Surrogate-model predictions

| Crystal | Functional | Remark | Work of separation [J/m2] |
|---|---|---|---|
| zinc chromite (110) with an aluminum(100) overlayer | surrogate r²SCAN+rVV10 | this method failed a lab check: work of separation | 2.32 |
| KLaO2(10-14) with a LuIr2(100) overlayer | surrogate r²SCAN+rVV10 | this method failed a lab check: work of separation | 1.51 |